Estimates, from a fitted model

# ML-estimated bulk modulus [gigapascals]; ML-estimated θ_D [kelvins]; ML-estimated formation enthalpy [eV/atom]; ML-estimated melting point [kelvins]; ML-estimated rigidity modulus [gigapascals]
P6/mcc Ge6Cu3Al2O18 | 106, 470, -2.0, 1700, 46
Zr2CO | 216, 566, -2.1, 3000, 120
FeBi2S4 (iron bismuth sulfide) (Fd-3m) | 45.0, 213, -0.41, 1100, 20
intermetallic GdCo2.93Ni2.07 | 142, 344, -0.21, 1500, 58
Co(BrO3)2 | 23.9, 246, -0.27, 580, 15
Al2O7Si2 | 163, 805, -3.3, 1800, 90
P4_132 Cu2W3C0.69P0.31 | 282, 338, 0.03, 1900, 110
VN0.5814O0.3876 | 245, 647, -1.5, 2300, 130
NaBiH2Se2O9 | 42.3, 289, -1.1, 760, 21
Sm2Pt2O7 (samarium platinum oxide) | 209, 414, -2.2, 2000, 90
Ti0.16B2Hf0.84 | 255, 753, -1.1, 3400, 250
SiSe | 27.1, 244, -0.43, 1100, 17
Zr2Pd2SnTe (zirconium palladium tin telluride) | 115, 241, -0.8, 1700, 41
HfAsS | 122, 344, -1.3, 1800, 69
HoFe4Sb12 | 91, 301, -0.20, 1200, 56
K2Ni(CO3)2 | 48.3, 392, -1.8, 1100, 24
intermetallic LuGa10Ru2 | 106, 309, -0.39, 1200, 57
Ba2FeGe2S7 | 40.1, 246, -1.3, 1300, 18
intermetallic BaFe2Sn9 | 58, 216, -0.21, 920, 30
AlV6SnO4 | 166, 468, -1.6, 1800, 78
intermetallic Au0.28Ni0.72Sc2 | 85, 292, -0.49, 1300, 29
Zr2IrS (zirconium iridium sulfide) | 165, 277, -1.3, 2200, 69
Ba2ZnPd3O6 | 87, 268, -1.7, 1600, 28
intermetallic Sc0.03Pt0.97 | 279, 239, -0.07, 2000, 66
Li12ZrTe3S2 | 31.8, 329, -1.1, 1300, 24
Ir0.11Cr0.89O2 (iridium chromium oxide) | 240, 641, -1.9, 1700, 100
Ba3Cd12Pt7 | 78, 196, -0.50, 1200, 28
La0.9Ce0.1NiO3 (lanthanum cerium nickel oxide) | 170, 437, -2.5, 1900, 68
V0.97Sb1.9As0.1 | 91, 279, -0.18, 1300, 47
CsAuF4 (cesium gold fluoride) | 17.7, 138, -1.9, 640, 7.5
GdZn0.4Pd2.6B0.35 (gadolinium zinc palladium boride) | 138, 246, -0.79, 1500, 48
Sr2Fe0.6Ni0.4TeO6 | 146, 419, -2.3, 1800, 59